Estimated by a model fitted to DFT

Within ML-predicted r2SCAN+rVV10, P63/mmc V2AlC(0001) on Im-3m Mo(111) is found to have an ideal work of separation of 4.6 J/m2. Within ML-predicted r2SCAN+rVV10, Ga(010) on Li3PO4(110) (remark: this method failed a lab check: a work of adhesion's change between two substrates) is found to have an ideal work of separation of 0.36 J/m2. TiGa3(001) deposited on Nb2GaC(0001) was studied in ML-predicted r2SCAN+rVV10, where its ideal work of separation equals 4.44 J/m2. Within ML-predicted r2SCAN+rVV10, TiRu(100) deposited on cubic ZrO2(111) (remark: this method failed a lab check: work of separation) is found to have an ideal work of separation of 2.67 J/m2. Within ML-predicted r2SCAN+rVV10, Fm-3m Cu(111) on I4/mmm SnF4(001) (remark: this method failed a lab check: work of separation) is found to have an ideal work of separation of 0.51 J/m2. Within ML-predicted r2SCAN+rVV10, MgO2H2(0001) deposited on TiO2(101) (P4_2/mnm) is found to have an ideal work of separation of 0.44 J/m2. Co2FeGa(111) deposited on TaN(11-20) (P-6m2) was studied in ML-predicted r2SCAN+rVV10, where its ideal work of separation equals 4.66 J/m2. NbB2(10-11) deposited on GdAlO3(001) was studied in ML-predicted r2SCAN+rVV10 (remark: this method failed a lab check: work of separation), where its ideal work of separation equals 1.65 J/m2. Within ML-predicted r2SCAN+rVV10, Bi(01-12) deposited on CuGaSe2(110) (remark: this method failed a lab check: work of separation) is found to have an ideal work of separation of 0.49 J/m2. Ta(110) on BaF2(110) was studied in ML-predicted r2SCAN+rVV10 (remark: this method failed a lab check: a work of adhesion's change between two substrates), where its ideal work of separation equals 0.69 J/m2. Co2FeAl(110) deposited on ZnSnAs2(110) was studied in ML-predicted r2SCAN+rVV10 (remark: this method failed a lab check: work of separation), where its ideal work of separation equals 2.37 J/m2. Pm-3m ScAl3(111) on Pm-3m YPt3(100) was studied in ML-predicted r2SCAN+rVV10, where its ideal work of separation equals 4.53 J/m2.